At the ML-r2SCAN level, BaIr₄Be₄ intermetallic (space group P4₂/n) shows a predicted band gap of 0.0 eV.
At the ML-r2SCAN level, Ti with Mg in solid solution (700 K) shows a free energy of segregation to grain boundaries of -0.2 eV.
At the ML-r²SCAN+rVV10 level, non-crystalline Ca-Si-Al-O-N (cation ratio Ca:Si:Al = 50:28:22, N/(N+O) = 0.5) (remark: a learned potential made the glass) shows a density of 3.0 g/cm³.
At the ML-r²SCAN+rVV10 level, BaSrTeSe (space group R3m) shows a shear modulus of 23 GPa.
At the ML-r2SCAN level, NaMgDySe3 (space group P21/m) (remark: 4f levels left out) shows a predicted band gap of 2.3 eV.
At the ML-r²SCAN+rVV10 level, amorphous Co71Ca29 oxynitride with 52% N (remark: a learned potential made the glass) shows a Young's modulus of 90 GPa.
According to ML-HSE06+SOC, CdTe/Cd0.0625Mg0.9375Se0.375Te0.625 on GaP(110) (remark: this method failed a lab check) has a hole barrier from the first layer into the second of 0.9 eV.
At the ML-r²SCAN+rVV10 level, a hexagonal Ti₂InN (0001)/anti-ThCr2Si2-type Gd₂BiO₂ (101) junction (remark: this method failed a lab check) shows a work of separation of 2.4 J/m².
At the ML-r2SCAN level, ZrHgAg₂TeS₃ (space group R3) shows an electronic permittivity of 8.
According to ML-r²SCAN with HSE06's shift, non-crystalline silicon barium oxide (Ba/(Si+Ba) = 0.15) (remark: a learned potential made the glass; this method failed a lab check) has a predicted Tauc gap of 6.6 eV.
At the ML-r2SCAN level, a-Ni–Nb–Al (61 at.% Ni, 30 at.% Nb and 9 at.% Al) (remark: a learned potential made the glass; the modulus is about 15% above a fully relaxed glass's) shows a Young's modulus of 138 GPa.
According to ML-r2SCAN, non-crystalline La-Si-Sc-O-N (cation ratio La:Si:Sc = 45:35:20, N/(N+O) = 0.3) (remark: a learned potential made the glass) has a formation energy of -2.8 eV/atom.
According to ML-r2SCAN, BaLaCo₄P₄ (barium lanthanum cobalt phosphide) (space group P4/mmm) has a bulk modulus of 99 GPa.
According to ML-r²SCAN, quasi-harmonic to first order, Fe₁₄Sb₃MoPd₃ (space group Pm) has a mean linear thermal expansion at 300 K by r2SCAN of 14 10⁻⁶/K.
At the ML-HSE06 level, CsTb₂Ag₃Te₅ (cesium terbium silver telluride) (space group P1̄) (remark: 4f levels left out) shows a predicted band gap of 1.6 eV.
According to ML-r2SCAN, the a-SiO₂/a-HfO₂ heterostructure with a ternary oxide interlayer of 75 cation% Ta and 25 cation% In (remark: a learned potential made the glass; this method failed a lab check; the HfO2 is largely crystalline) has a threshold shift of -0.16 V.
At the ML-r²SCAN+rVV10 level, a cubic Rb₂TeCl₆ (110)/hexagonal LaZn₅ (0001) junction, lattice match 2 (remark: this method failed a lab check) shows a work of separation of 1.0 J/m².
At the ML-r2SCAN level, the Y₂Au/β-Ga₂O₃ (100) metal-semiconductor junction shows an interface energy of -5.4 J/m².
At the ML-r2SCAN level, the (110) surface plane of Mg₃Nb₂O₈ (magnesium niobium oxide) (space group Cmce) (from the bulk band edges) shows an ionization potential of 8.2 eV.
According to ML-r2SCAN, Ta₃Rh₃As₄ (tantalum rhodium arsenide) (space group I4̄3d) has a static permittivity of 57.
According to ML-r²SCAN with hybrid band edges, amorphous Sc0.7Zr0.3O1.65 on 4H-SiC (remark: a learned potential made the glass; this method failed a lab check) has an electron barrier of 0.5 eV.
According to ML-r²SCAN+rVV10, Li₂MgSnS₄ (lithium magnesium tin sulfide) (space group I2₁2₁2₁) has an energy of formation of -1.2 eV per atom.
According to ML-r2SCAN, Mg2B5 (space group P6/m) has a plasma frequency of 4.1 eV.
At the ML-r²SCAN+rVV10 level, non-crystalline Si-B-O-N (cation ratio Si:B = 82:18, N/(N+O) = 0.5) (remark: a learned potential made the glass) shows a density of 2.6 g/cm³.
According to ML-HSE06+SOC, the In₀.₁₈₇₅Ga₀.₈₁₂₅As₀.₅₆₂₅P₀.₄₃₇₅/ZnS₁₋ₓTeₓ (x = 0.5) heterojunction, pseudomorphic on InP(001) (remark: this method failed a lab check) has an electron barrier from the first layer into the second of 0.6 eV.
At the ML-r2SCAN level, Ga/Mo site exchange in Ga₆MoO₁₂ (gallium molybdenum oxide) (space group R3̄) (charge: 0) shows an energy to exchange two nearby atoms of 1.0 eV.
At the ML-r2SCAN level, DyKP₂O₇ (space group P2₁/m) shows an electronic permittivity by r2SCAN of 2.6.
According to ML-r²SCAN+rVV10 with HSE06 band edges, a fcc Cu (100) contact on rhombohedral RbTmO₂ (101̄4) (remark: this method failed a lab check; 4f levels left out) has an electron barrier of 2.1 eV.
According to ML-r²SCAN+rVV10, non-crystalline boron aluminum scandium oxide (Al/(B+Al+Sc) = 0.26, Sc/(B+Al+Sc) = 0.13) (remark: a learned potential made the glass) has a formation energy of -2.9 eV/atom.
According to ML-r2SCAN, a dilute Al solute in Ir (space group Fm-3m) has a heat of solution from its element of -1.7 eV.
According to ML-r2SCAN, MgHfN2 (space group P-6) has a shear modulus of 86 GPa.
At the ML-r2SCAN level, Sr₃MgO₄ (strontium magnesium oxide) (space group Cmmm) shows an electronic permittivity by r2SCAN of 3.6.